ML-r²SCAN predicts that CuBe3GaO5 (space group R3m) has an average linear thermal expansivity at room temperature of 5.5 ppm/K.
ML-r²SCAN predicts that a (001) slab of BeHg3Te4 (space group I-42m, no. 121) (from the bulk band edges) has an ionization energy of 4.90 eV.